Estimated by a model fitted to DFT

Ti5Te4(100) on top of Ba3V2O8(0001) / surrogate r2SCAN+rVV10 (remark: this method failed a lab check: work of separation) / work of separation 0.23 J/m²
P4/mmm TiAlN2(001) [rock salt (100)] on P42/mnm SnO2(110) / surrogate r2SCAN+rVV10 (remark: this method failed a lab check: work of separation) / work of separation 2.55 J/m²
Co2Si(101) on top of Li2Se(111) / surrogate r2SCAN+rVV10 (remark: this method failed a lab check: work of separation) / work of separation 1.07 J/m²
Zr(10-11) on top of NaI(110) / surrogate r2SCAN+rVV10 (remark: this method failed a lab check: work of separation) / work of separation 0.78 J/m²
Ba2ZnSb2(011) on top of BaPdS2(110) / surrogate r2SCAN+rVV10 / work of separation 0.71 J/m²
Rb2PtC2(10-10) on top of orthorhombic CsPbBr3(010) / surrogate r2SCAN+rVV10 / work of separation 0.52 J/m²
Au(100) on top of Sc3InN(110) / surrogate r2SCAN+rVV10 / work of separation 3.01 J/m²
Pmmn CuTe(001) on P-3m1 CaZn2P2(10-11) / surrogate r2SCAN+rVV10 (remark: this method failed a lab check: work of separation) / work of separation 0.32 J/m²
FeB(210) on top of Co2FeAl(100) / surrogate r2SCAN+rVV10 / work of separation 4.23 J/m²
Al-terminated V2AlC(0001) with an Al(111) overlayer / surrogate r2SCAN+rVV10 (remark: this method has passed no lab check, and failed one on pairs that react) / work of separation 2.26 J/m²
tetragonal HfO2(001) on top of SrCO3(101) / surrogate r2SCAN+rVV10 / work of separation 0.89 J/m²
Fm-3m PtIn2(110) on I-42m Cu2CdGeTe4(001) / surrogate r2SCAN+rVV10 (remark: this method failed a lab check: work of separation) / work of separation 0.97 J/m²